Rough figures, taken from calculations and perturbed at random

With approximate HSE06, we obtain for a complex of Ti on the Al site and Zn in place of one Al atom in w-AlN a complex binding energy, Ti_Al(+1) + Zn_Al(-1) → Ti_Al–Zn_Al(0) of 0.86 eV.
Calculations on a complex of the oxygen vacancy and a vacant oxygen site in HfZrO4 (space group Pc) (an ordered alloy) with approximate HSE06 yield a binding energy when E_F lies at the host's own trapped hole's level of 0.04 eV.
With approximate HSE06, we obtain for a V_O vacancy in wurtzite ZnO a position of the +2/0 level above the VBM of 1.34 eV.
With approximate HSE06, we obtain for the H_i defect with Fe occupying one Ga site as its nearest neighbour in beta-Ga2O3 (space group C2/m) a binding energy (positive if they attract) (Fe_Ga(+1) + H_i(+1) → Fe_Ga–H_i(+2)) of -0.43 eV.
Calculations on the Ti_Hf substitutional defect and the C-on-O substitution on neighbouring sites in monoclinic HfO2 with approximate HSE06 (remark: C_O–Ti_Hf(+6) may not be converged; the host may rearrange around C_O(+6); C_O(+6) may not be converged) yield a binding energy evaluated at the host's own trapped hole's level of 0.78 eV.
Calculations on interstitial Pd atoms in the 0 charge state in zinc-blende BAs with approximate HSE06 yield an activation energy for migration (in all three dimensions) of 1.05 eV.
Calculations on Sc on Si's site next to Sc on Si's site in 4H-SiC (space group P63mc) with approximate HSE06 yield a binding energy (positive if they attract) (Sc_Si(-1) + Sc_Si(0) → Sc_Si–Sc_Si(-1)) of -0.19 eV.
Calculations on an empty Mo lattice site as a nearest neighbour of P on the S sublattice in bulk 2H-MoS2 with approximate HSE06 (remark: P_S–v_Mo(-1) can rearrange into a lower defect; P_S–v_Mo can rearrange into a lower defect) yield a transition level for -1/-2 relative to the VBM of 0.49 eV.
With approximate HSE06, we obtain for oxygen hopping via vacancies in ZnS (space group F-43m) (zinc-blende, on S's site, paired with a vacancy of S, charge +2) a migration barrier (in all three dimensions) of 1.88 eV.
With approximate HSE06, we obtain for F substituting for O paired with a H interstitial in Si2N2O (space group Cmc21) a binding energy (positive if they attract) (F_O(-1) + H_i(-1) → F_O–H_i(-2)) of 0.14 eV.
Calculations on Co migration by the interstitial mechanism in SiGe (space group F-43m) (ordered zinc-blende, charge +1, unpaired electrons: 2) with approximate r2SCAN yield a rate-limiting migration barrier (in all three dimensions) of 1.15 eV.
With approximate HSE06, we obtain for the nearest-neighbour pair of Ge at a site normally held by Al and the Ge_Al substitutional defect in alpha-Al2O3 (space group R-3c) a binding energy in the neutral charge state of 1.22 eV.